Machine-learning estimates, not calculations

crystal, symmetry, system, functional, result
monoclinic HfO2, P21/c, Si on O's site next to Sr on Hf's site, estimated DFT-HSE06, binding energy (positive if they attract) (Si_O(-2) + Sr_Hf(-2) → Si_O–Sr_Hf(-4)) -0.85 eV
3C-silicon carbide, No. 216, "carbon-vacancy-assisted migration of carbon-site chromium, singly positive", ML-DFT-r2SCAN, migration barrier 5.63 eV